1. trigonal K3NdSb2O6 [P-3m1], (01-18) face: ML-r²SCAN (remark: 4f levels left out) VBM depth below vacuum 4.16 eV
2. monoclinic Na2BeO2 (sodium beryllate) [P21/c], (100) face: ML-r²SCAN VBM depth below vacuum 3.77 eV
3. orthorhombic CdNb2O6 (cadmium metaniobate) [Pnma], (201) face: ML-r²SCAN VBM depth below vacuum 6.98 eV
4. triclinic K2Zr2Cu2SiAs2Se5 [P-1], (001) face: ML-r²SCAN VBM depth below vacuum 3.07 eV
5. KAsP2S6 [P21], (10-1) surface: ML-r2SCAN+rVV10 VBM depth below vacuum 5.92 eV
6. V4Re2Si4O25 [P-1], (001) surface: ML-r²SCAN VBM depth below vacuum 8.47 eV
7. orthorhombic Al3NS3 [Pnma], (100) face: ML-r2SCAN+D4 VBM depth below vacuum 6.17 eV
8. monoclinic Li2MgTa4O8 [P2/m], (001) face: ML-r²SCAN VBM depth below vacuum 1.88 eV